A fitted model's guesses for known or invented materials (not calculations)

With ML-DFT-r2SCAN, we obtain for PdTaTi (Cmcm, #63) an ε2^inter(1 eV) of 46.2.